| Crystal | Functional | Remark | Work of separation [J/m²] |
|---|---|---|---|
| NbMnS3 (2L) | ML-r2SCAN+rVV10 | this method failed a lab check | 0.35 |
| CaSe2 (2L) | ML-r2SCAN+rVV10 | this method failed a lab check | 0.31 |
| Mo6AgTe6 (2L) | ML-r2SCAN+rVV10 | this method failed a lab check | 0.35 |
| GaCl(OH)2 (2L) | ML-r2SCAN+rVV10 | this method failed a lab check | 0.56 |
| LaI2 (2L) | ML-r2SCAN+rVV10 | this method failed a lab check | 0.21 |
| Nb3OsSe8 (2L) | ML-r2SCAN+rVV10 | this method failed a lab check | 0.36 |
| Mg2In2Te5 (2L) | ML-r2SCAN+rVV10 | this method failed a lab check | 0.24 |
| TaV2Te3 (2L) | ML-r2SCAN+rVV10 | this method failed a lab check | 0.35 |
| NbIrTe4 (2L) | ML-r2SCAN+rVV10 | this method failed a lab check | 0.36 |
| PbAs2Te4 (2L) | ML-r2SCAN+rVV10 | this method failed a lab check | 0.34 |
| MgCu3Cl2(OH)6 (2L) | ML-r2SCAN+rVV10 | this method failed a lab check | 0.74 |
| RuSe3 (2L) | ML-r2SCAN+rVV10 | this method failed a lab check | 0.44 |
| bilayer Mo2FeCl10 | ML-r2SCAN+rVV10 | this method failed a lab check | 0.21 |
| CrSbS4 (2L) | ML-r2SCAN+rVV10 | this method failed a lab check | 0.27 |
| SbMoSe4 (2L) | ML-r2SCAN+rVV10 | this method failed a lab check | 0.33 |
| SbCl3 (2L) | ML-r2SCAN+rVV10 | this method failed a lab check | 0.20 |
| InSe2 (2L) | ML-r2SCAN+rVV10 | this method failed a lab check | 0.30 |
| PdTe (2L) | ML-r2SCAN+rVV10 | this method failed a lab check | 0.76 |
| bilayer Ta3TeNi7 | ML-r2SCAN+rVV10 | this method failed a lab check | 0.38 |
| Nb3Cl8 (2L) | ML-r2SCAN+rVV10 | this method failed a lab check | 0.23 |
| bilayer NiS2 | ML-r2SCAN+rVV10 | this method failed a lab check | 0.45 |
| Sb2Se2S (2L) | ML-r2SCAN+rVV10 | this method failed a lab check | 0.30 |
| Re3P4Cl (2L) | ML-r2SCAN+rVV10 | this method failed a lab check | 0.40 |